Estimates for ideal, clean interfaces

a P4/mmm TiAl(001)/Fm-3m LaTe(100) junction was studied in ML-predicted r²SCAN+rVV10, where its ideal work of separation equals 1.91 J m-2.
a Pm-3m LaPd$_3$(100)/P6$_3$/mmc YCuO$_2$(11-22) junction was studied in ML-predicted r²SCAN+rVV10 (remark: this method failed a lab check: work of separation), where its ideal work of separation equals 1.66 J m-2.